Estimates, from a fitted model

# ML-estimated Debye temperature θ_D [kelvin]; ML-estimated atomic volume Ω [Å³]; ML-estimated shear modulus [GPa]; ML-estimated Young's modulus [GPa]; ML-estimated T_m [K]
K(NiTe)2 = 171, 23.7, 13.8, 37, 1100
Sr2MnZn2As1.88P0.12O2 = 254, 17.67, 41.2, 100, 1500
Ta2V1.63Si2.37 = 466, 14.51, 127, 320, 2500
Al2Pd3 = 322, 14.18, 55, 150, 1600
InRhBi3 = 142, 26.2, 20.7, 56, 730
DyTiAl3C4 = 629, 12.04, 117, 280, 2300
PrNi2W4 = 275, 16.40, 70, 190, 1900
PrGe2OsRh2 = 319, 17.13, 71, 190, 1700